crystal, space group, system, theory, remark, result
BaSnO3/Sr0.5Pb0.5Zr0.75Ti0.25O3 on LaYO3(001), -, -, an ML model of a dielectric-dependent hybrid with spin–orbit coupling, this method failed a lab check, VBM of BaSnO3 relative to Sr0.5Pb0.5Zr0.75Ti0.25O3 -1.04 eV
Pbca PdS2(001) on Pnma NdGaO3(001), -, -, ML-r²SCAN+rVV10, this method failed a lab check, work of separation 0.51 J/m^2
Mn2TiO4, I4/mmm, (116) surface, ML-r2SCAN, -, γ_surf 0.94 J/m^2
Ca2MgIn2N4, P1, -, ML-r2SCAN, -, estimated bandgap energy 1.04 eV
Ti8InSn2, Immm, -, ML-r2SCAN, -, compression modulus 106 GPa
HfS3, Cmcm, substitutional P impurity at the S site (PS), ML-DD-RSH-CAM, further charges may be stable, (-1/0) thermodynamic transition level above the valence band edge 1.34 eV
"amorphous Hf–Zn–O (22.5 at.% Hf, 16.3 at.% Zn and 61.2 at.% O)", -, -, ML-r2SCAN, a learned potential made the glass, static relative permittivity 17.6
In0.625Ga0.375Sb/GaAs0.5Sb0.5 heterojunction on In0.875Al0.125As(001), -, -, ML-HSE06 with spin–orbit coupling, this method failed a lab check, VBM of In0.625Ga0.375Sb relative to GaAs0.5Sb0.5 0.43 eV
MnAl2Se3S, P1, -, ML-r2SCAN, -, estimated bandgap energy 2.65 eV
Bi(01-12)/1L Bi2Se3 contact, -, -, ML-r²SCAN+rVV10 with HSE06 band edges, this method failed a lab check, Schottky barrier to the conduction band -0.75 eV
Pd5InPt(112) surface, P4/mmm, -, ML-r2SCAN, -, energy of hydrogen adsorption with the regularized-restored SCAN (r²SCAN) functional -0.71 eV
La2Cu15Al2, R-3m, -, ML-r2SCAN, -, heat of formation -0.15 eV per atom